Output of a DFT surrogate for possibly hypothetical materials (not first-principles results):

crystal	symmetry	functional	static dielectric constant ε0
Na2Ba3(P2O7)2	P-1	ML-r²SCAN	9
Bi2MnHfO6	R3	ML-r²SCAN	39
Ca2CrSbO6	P21/c	ML-r2SCAN+U and HSE06	14
MgCdGeSiN4	Pc	ML-r²SCAN	10
Fe7SbPb9Cl6O16	I4/mmm, no. 139	ML-r2SCAN+U and HSE06	36
In2Al2CaSr2Se8	P-62m, no. 189	ML-r2SCAN and r2SCAN+rVV10	12
K4CoNiF8	P-1	ML-r2SCAN+U and HSE06	6.5
TaAmO4	P2/c, no. 13	ML-r2SCAN and HSE06	17
PdSr6Se5	C2/m, no. 12	ML-r2SCAN and r2SCAN+rVV10	12
AgBaSb	P6_3/mmc, no. 194	ML-r2SCAN and r2SCAN+rVV10	20
GaAgRb2F6	Fm-3m, no. 225	ML-r²SCAN	8
Mo2FeCsO8	P-3m1, no. 164	ML-r2SCAN+U and HSE06	8